# Properties predicted by machine learning for real and hypothetical materials (not calculations)

When Sc3W on amorphous SiO2 is calculated with ML-r²SCAN (remark: a learned potential made the glass; this method failed a lab check), the effective work function is 3.29 eV.
When VBe on amorphous SiO2 is calculated with ML-r²SCAN (remark: a learned potential made the glass; this method failed a lab check), the effective work function is 3.97 eV.
When Hf3Sc on an a-HfO2 substrate, with 7 O/nm² at the interface is calculated with ML-r²SCAN (remark: a learned potential made the glass; this method failed a lab check), the effective work function is 3.42 eV.
We ran ML-r²SCAN on largely disordered Zr3Pt on amorphous HfO2 (remark: a learned potential made the glass; this method failed a lab check) and found that its effective work function is 3.56 eV.
We ran ML-r²SCAN on crystalline AlNb on amorphous ZrO2 (remark: a learned potential made the glass; this method failed a lab check) and found that its effective work function is 3.71 eV.
When crystalline Pt3Cd on amorphous HfO2 with 7 O/nm² between them is calculated with ML-r²SCAN (remark: a learned potential made the glass; this method failed a lab check), the effective work function is 6.17 eV.
When BaAg on an a-Al2O3 substrate, with 4.5 O/nm² at the interface is calculated with ML-r²SCAN (remark: a learned potential made the glass; this method failed a lab check), the effective work function is 3.35 eV.
When Ir3Tc on an a-ZrO2 substrate, with 4.5 O/nm² at the interface is calculated with ML-r²SCAN (remark: a learned potential made the glass; this method failed a lab check), the effective work function is 5.15 eV.
We ran ML-r²SCAN on crystalline Ir3HfC4 on an a-ZrO2 substrate, with 4.5 O/nm² at the interface (remark: a learned potential made the glass; this method failed a lab check) and found that its effective work function is 4.17 eV.
We ran ML-r²SCAN on crystalline V3AlN4 on an a-SiO2 substrate (remark: a learned potential made the glass; this method failed a lab check) and found that its effective work function is 3.72 eV.
We ran ML-r²SCAN on YPt on an a-HfO2 substrate (remark: a learned potential made the glass; this method failed a lab check) and found that its effective work function is 3.45 eV.
When Cr3Ru on an a-ZrO2 substrate is calculated with ML-r²SCAN (remark: a learned potential made the glass; this method failed a lab check), the effective work function is 4.17 eV.
When Be3Zn on an a-HfSiO4 substrate, with 4.5 O/nm² at the interface is calculated with ML-r²SCAN (remark: a learned potential made the glass; this method failed a lab check), the effective work function is 3.94 eV.
When Pt3Ru on an a-HfO2 substrate is calculated with ML-r²SCAN (remark: a learned potential made the glass; this method failed a lab check), the effective work function is 4.97 eV.
We ran ML-r²SCAN on crystalline MoTiSb2 on an a-ZrO2 substrate, with 7 O/nm² at the interface (remark: a learned potential made the glass; this method failed a lab check) and found that its effective work function is 4.39 eV.
We ran ML-r²SCAN on Tl3Nb on an a-HfO2 substrate (remark: a learned potential made the glass; this method failed a lab check) and found that its effective work function is 3.87 eV.